BaCaSi2N4 (space group Pmmn)
functional: ML-r2SCAN
ε_inf: 4.85

non-crystalline La0.62Si0.21Hf0.17OxNy (N/(N+O) = 0.48)
functional: ML-r2SCAN+rVV10
remark: a learned potential made the glass
E: 91 GPa

monolayer MoTe2 on Pb(110)
functional: ML-r2SCAN+rVV10
energy per unit area to separate the interface into unrelaxed slabs: 0.43 J/m²

CuSrW2O2N4 (space group Pc)
functional: ML-r2SCANh
ε_inf: 7.76